Rough figures, taken from calculations and perturbed at random.

Next is La on Hf's site next to La on Hf's site in HfZrO4 (Pc, an ordered alloy) (remark: La_Hf–La_Hf(-2) can rearrange into a lower defect; La_Hf–La_Hf can rearrange into a lower defect), where approximate r2SCAN meta-GGA puts the E<sub>bind</sub> (positive if bound) for La<sub>Hf</sub>′ + La<sub>Hf</sub>′ → (La<sub>Hf</sub>–La<sub>Hf</sub>)′′ at about -0.16 eV.
We consider 1L arsenene/AuIn<sub>2</sub>(111) (remark: this method failed a lab check: a barrier's change between two contacts, against spectra), for which the approximate r2SCAN+rVV10 with HSE06 band edges n-type Schottky barrier is about 0.52 eV.
What does approximate HSE06 hybrid DFT give for the E<sub>bind</sub> (positive if bound) for neutral pair from neutral constituents of Na<sub>Sr</sub>-V<sub>O</sub> in tetragonal strontium titanium trioxide (I4/mcm) (remark: sensitive to the host's soft mode; the perfect host can distort, which the reference lacks)? about 2.86 eV.
Q: What is the approximate r2SCAN+rVV10 with HSE06 band edges CBO (Ge<sub>2</sub>Sb<sub>2</sub>Te<sub>5</sub> − Ag<sub>2</sub>ZnSnS<sub>4</sub>) for P-3m1 Ge2Sb2Te5(0001) on I-42m Ag2ZnSnS4(110)? A: -0.4 eV.
We consider B<sub>C</sub>-V<sub>Si</sub> in 4H-carborundum (P6<sub>3</sub>mc) (remark: B_C–v_Si(0) can rearrange into a lower defect; B_C–v_Si can rearrange into a lower defect; v_Si can rearrange into a lower defect), for which the approximate HSE06 hybrid DFT E<sub>bind</sub> (positive if bound) for neutral pair from neutral constituents is 1.98 eV.
Property: n-type Schottky barrier; system: ZnS(001) with a ScIr overlayer (remark: this method failed its lab check); approximate r2SCAN with HSE06 band edges value: about 0.91 eV.
Entry for B<sub>C</sub>-S<sub>C</sub> in diamond (carbon): approximate r2SCAN meta-GGA E(d = 3.56 Å) − E(nearest pair) for q = +1 (lowest found) = about 1.36 eV.
Note that the approximate r2SCAN with HSE06 band edges p-type Schottky barrier for Ru2B3 on 4H-SiC(000-1) (remark: this method failed its lab check) is about 1.99 eV.
Here the work of interfacial separation per unit area for Ca(111) on ζ-Fe2N-structured Mo<sub>2</sub>C(101) is given by approximate r2SCAN+rVV10 as about 2.7 J/m².
Q: What is the approximate HSE06 hybrid DFT E<sub>bind</sub> (positive if bound) for neutral pair from neutral constituents for a substitutional vanadium impurity at the silicon site complexed with a carbon monovacancy in 4H-carborundum? A: about 2.1 eV.
Density functional theory with approximate r2SCAN+rVV10 with HSE06 band edges puts the VBO (B<sub>6</sub>P − Ca<sub>2</sub>Pt<sub>3</sub>O<sub>8</sub>) for a B<sub>6</sub>P(0001)/Ca<sub>2</sub>Pt<sub>3</sub>O<sub>8</sub>(0001) junction at -0.80 eV.
